VIr on InGaP2(110); ML-r2SCAN with HSE06 band edges (remark: this method failed a lab check); electron injection barrier 0.76 eV
PtIn2 contact on ZnO(10-10); ML-r2SCAN; interfacial energy γ 1.19 J/m²
Hf2TaAl5 [I4/mmm, No. 139]; ML-r2SCAN; bulk modulus K 129 GPa
Ba2YGaTe5 [Cmc21, No. 36], K(Ba), in the growth environment that most promotes this defect; ML-r2SCAN+rVV10 with HSE06 band edges (remark: further charges may be stable); defect formation energy at mid-gap 0.37 eV
Sb-Si glass (21 at.% Si, balance Sb); ML-r2SCAN+D3 (remark: a learned potential made the glass); per-atom formation energy 0.02 eV/atom
Ti2ZnNiPt [R-3m, No. 166]; an ML model of the bands' velocities (r2SCAN, with PBEsol's spin-orbit correction); plasma energy ħω_p (r2SCAN) 2.63 eV
gallium silicon oxide glass (Ga0.58Si0.42O1.71); ML-r2SCAN with HSE06's shift (remark: a learned potential made the glass; this method failed a lab check); estimated optical band gap (Tauc) 4.30 eV
(110)-oriented BiTeBr surface [F-43m, No. 216]; ML-r2SCAN+rVV10; surface energy σ 0.28 J/m²
Ag2ZnGeS2Se2 [C2, No. 5], H(i); ML-HSE06 (remark: further charges may be stable); (+1/0) donor level above the valence band 1.36 eV
Sr2HoRuO6 [P21/c, No. 14]; ML-r2SCAN; conduction-band effective mass 0.93 mₑ
Mo3PtAlN [P213]; ML-r2SCAN; modulus of elasticity in shear 128 GPa
Ra3TiTe3O14 [R32, No. 155]; ML-PBEsol; estimated bandgap 2.07 eV
CsLaSnS4 [Pnma, No. 62], Co(La); ML-r2SCAN+rVV10 with HSE06 band edges (remark: further charges may be stable); (0/-1) acceptor level above the valence band 1.34 eV
Ta3Mn3Ni3S11 [Pm, No. 6]; ML-r2SCAN; formation energy from the elements -0.96 eV/atom
(100)-oriented Ni4Ag3Cd surface [I4/mmm, No. 139]; ML-r2SCAN; surface energy σ 1.28 J/m²
Ta2Si contact on α-Ga2O3(11-20); ML-r2SCAN with HSE06 band edges (remark: this method failed a lab check); electron injection barrier 0.30 eV
Ba2Cd2AsP3O14 [P63/mmc, No. 194]; ML-r2SCAN; modulus of elasticity in shear 37.3 GPa
InZr2Al [P4/mmm]; ML-r2SCAN; estimated bandgap 0.00 eV
(100)-oriented Ta7Mo5 surface [P4/mmm, No. 123]; ML-r2SCAN; work function Φ 3.94 eV
monolayer α-In2Se3 (octahedral In down) on Pb(100); ML-r2SCAN+rVV10; unrelaxed work of separation W_sep 0.48 J/m²
CaWO4(112) covered by Ru(0001); ML-r2SCAN+rVV10 with HSE06 band edges; electron injection barrier 1.45 eV
(310)-oriented ZrFeCoSi2 surface [I-4m2, No. 119]; ML-RPBE; RPBE E_ad(OH) -1.06 eV
NiP on N-terminated diamond(001); ML-r2SCAN with HSE06 band edges (remark: this method failed a lab check); electron injection barrier 3.10 eV
Ba3AlP3 [R3], at 300 K; ML-r2SCAN; lattice contribution to thermal conductivity in the isotopically pure limit 1.33 W/m·K
Mg13Ta2S3O15 [P-3c1, No. 165]; ML-HSE06; estimated bandgap 3.97 eV
silicon lanthanum strontium oxide glass (Si0.53La0.25Sr0.22O1.655); ML-r2SCAN (remark: a learned potential made the glass); per-atom formation energy -3.26 eV/atom
V-terminated SrVO3(001) covered by Pt3Sn(111); ML-r2SCAN+rVV10 (remark: this method failed a lab check); work of separation (WoS) 1.18 J/m²
Ti2InC MAX phase, Ti vacancy diffusion, path: the easiest; ML-r2SCAN on a learned potential's paths; migration barrier 3.34 eV
SrBrF3 [P-6m2, No. 187]; ML-PBE0; static dielectric constant ε_0 14.2
(111)-oriented TaPtZn surface [Cmcm, No. 63]; ML-PBEsol; work function Φ 4.44 eV
Cs2Li2SnO4 [P-1, No. 2]; ML-r2SCAN; formation energy from the elements -1.84 eV/atom
PtGa2 contact on O-terminated diamond(111); ML-r2SCAN with HSE06 band edges (remark: this method failed a lab check); electron injection barrier 4.33 eV